These calculated values have been blurred a little, so none is exact

monoclinic HfO2 in P21/c, extra Cu atom between lattice sites as a nearest neighbour of Y at a site normally held by Hf
functional: approximate HSE06
neutral-state association energy: 5.17 eV

4H-SiC, carbon in place of one silicon atom paired with a vacancy on the silicon site
functional: approximate HSE06
remark: C_Si–v_Si(-4) may not be converged; C_Si–v_Si can rearrange into a lower defect; at or just beyond a band edge in HSE06
ε(-3/-4) above the valence band maximum: 3 eV

zinc-blende InP, V_In defect paired with a single S atom replacing P at nearest-neighbour distance
functional: approximate HSE06
remark: S_P–v_In(+1) can rearrange into a lower defect; S_P–v_In can rearrange into a lower defect
E_C − ε(+1/0): 1.62 eV

α-quartz SiO2 in P3221, nearest-neighbor pair of an extra, interstitial Na atom and a Sn_Si substitution
functional: approximate HSE06
stabilization energy of the pair in Sn_Si(0) + Na_i(+1) → Sn_Si–Na_i(+1): 0.41 eV